Neural-network predictions for possibly hypothetical materials (not calculations):

Compound	Symmetry	Functional	Result
Ba(H2PO2)2	C2/c	ML-HSE06	electronic contribution to the dielectric constant 2.53
ordered Hg0.2Cd0.8Se	R3m	ML-r2SCAN and r2SCAN+rVV10	electronic contribution to the dielectric constant 7.73
KNdO2	I41/amd	ML-r2SCAN	electronic contribution to the dielectric constant 3.52
Nb1 O5 Ta1	P-1	ML-r2SCAN+U	electronic contribution to the dielectric constant 5.09
Ru1 Sb1 Ta1	F-43m	ML-r2SCAN	electronic contribution to the dielectric constant 17.6
Ag2ZnGeS4	Pmn21	ML-r2SCAN	high-frequency dielectric constant ε∞ (r2SCAN) 6.31
Ac1 Al1 O3	C2/c	ML-r2SCAN+U and PBEsol+U	electronic contribution to the dielectric constant 3.44
LaBiOSe2	P4/nmm	ML-r2SCAN	electronic contribution to the dielectric constant 15.6
InBaBrCl4	Pnma	ML-HSEsol	electronic contribution to the dielectric constant 3.11
Ga1 Ge1 Sc1 Sr4 Te8	P-1	ML-r2SCAN and r2SCAN+rVV10	electronic contribution to the dielectric constant 8.4
P3 Rb1 Sn1 Th1	Cmcm	ML-r2SCAN	high-frequency dielectric constant ε∞ (r2SCAN) 8.00
Mg3ZnS2O10	P1	ML-HSE06	electronic contribution to the dielectric constant 2.48
ordered CaLaHf0.5Zr0.5BiO6	C2/c	ML-HSE06	electronic contribution to the dielectric constant 4.54
Li3Ba3GaAs4	P63mc	ML-r2SCAN	high-frequency dielectric constant ε∞ (r2SCAN) 8.2
perovskite CaTcO3	-	ML-HSE06	electronic contribution to the dielectric constant 5.91
B2 Co1 Fe1 Mg2 O8	Pnma	ML-HSE06, on the structure from r2SCAN+U	electronic contribution to the dielectric constant 3.82
Ca1 F8 Sb2	C2/m	ML-r2SCAN and r2SCAN+rVV10	electronic contribution to the dielectric constant 2.65
Ca6 In6 O26 Pt4 W1	Aem2	ML-r2SCAN	high-frequency dielectric constant ε∞ (r2SCAN) 4.90
Ba2InAlTe5	Cmc21	ML-HSE06	electronic contribution to the dielectric constant 7.40
Cu5 O8 Zn1	F-43m	ML-r2SCAN	high-frequency dielectric constant ε∞ (r2SCAN) 11.9
C6 Fe1 N6 Pt2	P-31m	ML-HSE06	electronic contribution to the dielectric constant 3.46
Ga1 O6 Sc1 W1	C2/c	ML-r2SCAN	electronic contribution to the dielectric constant 4.98
Al3 Hf6 N11	Pmm2	ML-r2SCAN	high-frequency dielectric constant ε∞ (r2SCAN) 7.40
KNaSn2Cl6	R3	ML-HSE06, on the structure from r2SCAN+rVV10	electronic contribution to the relative permittivity at the HSE06 level 3.21
Ag1 Cl2 Na1 Rh4 S6	P1	ML-HSE06	electronic contribution to the dielectric constant 9.2
BaCa2V18O48	P-1	ML-HSE06	electronic contribution to the dielectric constant 4.18
ordered Ba0.5Sr0.5S	P4/mmm	ML-r2SCAN and r2SCAN+rVV10	electronic contribution to the dielectric constant 4.37
ordered Cs0.5Na0.5Cd4As3	P4/mmm	ML-HSE06	electronic contribution to the dielectric constant 11.2
Al4 As3 O16 P1	I4_1/amd	ML-HSE06	electronic contribution to the dielectric constant 2.99
ScTmTe3	R3m	ML-r2SCAN and r2SCAN+rVV10	electronic contribution to the dielectric constant 9.3
K2 Te1	Pnma	ML-HSE06	electronic contribution to the dielectric constant 3.66
KLaW2O8	C2/m	ML-HSE06	electronic contribution to the dielectric constant 3.66